ML-r²SCAN+rVV10 predicts that Ge<sub>2</sub>As<sub>2</sub>Te<sub>5</sub> (0001) (P-3m1)/ZnSe (111)A (F-43m), fit 2 (remark: this method failed a lab check) has a work of separation (WoS) of 0.37 J/m^2.

ML-r²SCAN+rVV10 gives KPrTe<sub>2</sub> (0001) (R-3m)/MgO (100) (Fm-3m) (remark: this method failed a lab check) a work of separation (WoS) of 0.22 J/m^2.